Estimates for ideal, clean interfaces

I4/mmm Bi2O2Se (112) deposited on Fd-3m Ge (110)
functional: ML-r²SCAN+rVV10
ideal work of separation (W_sep): 0.92 J/m^2

P4/mmm BaNb4O6 (001) deposited on Fm-3m YB12 (110)
functional: ML-r²SCAN+rVV10
ideal work of separation (W_sep): 1.58 J/m^2

P-3m1 SrZn2P2(0001) on P63/mmc MoTe2(0001)
functional: ML-r²SCAN+rVV10
ideal work of separation (W_sep): 0.42 J/m^2

P63mc CdSe (10-10) deposited on Fm-3m NaI (100)
functional: ML-r²SCAN+rVV10
ideal work of separation (W_sep): 0.27 J/m^2

Fm-3m Ca (100) deposited on Pm-3m CsPbCl3 (100)
functional: ML-r²SCAN+rVV10
remark: this method failed a lab check: work of separation
ideal work of separation (W_sep): 0.92 J/m^2

R-3c AlF3 (10-11) deposited on F-43m AlSb (111)B
functional: ML-r²SCAN+rVV10
ideal work of separation (W_sep): 0.36 J/m^2

P63/mmc Mg (10-11) deposited on Cmcm Ca3VN3 (010)
functional: ML-r²SCAN+rVV10
remark: this method failed a lab check: work of separation
ideal work of separation (W_sep): 0.84 J/m^2

P63/mmc Cd (0001) deposited on 4H SiC (0001)A
functional: ML-r²SCAN+rVV10
remark: this method failed a lab check: work of separation
ideal work of separation (W_sep): 1.97 J/m^2

Pm-3m TmIn3 (110) deposited on I41md TaP (001)
functional: ML-r²SCAN+rVV10
ideal work of separation (W_sep): 3.36 J/m^2

C2/m TaSb2 (10-1) deposited on I4/mmm Hf3Te2 (001)
functional: ML-r²SCAN+rVV10
ideal work of separation (W_sep): 0.4 J/m^2

I4/mcm Fe2B(101) on Fm-3m Tl2PtCl6(110)
functional: ML-r²SCAN+rVV10
remark: this method failed a lab check: work of separation
ideal work of separation (W_sep): 1.11 J/m^2

P-3m1 ThCu2P2(0001) on F-43m BeTe(111)A
functional: ML-r²SCAN+rVV10
ideal work of separation (W_sep): 1 J/m^2